Within ML-DFT-r2SCAN, Al₂B₄Be₃V₃ (I4/m, No. 87) is found to have a shear modulus of 156 GPa.
Within ML-DFT-PBEsol, Ba2ZnPoRuO8 (P-1) is found to have a shear modulus of 38 GPa.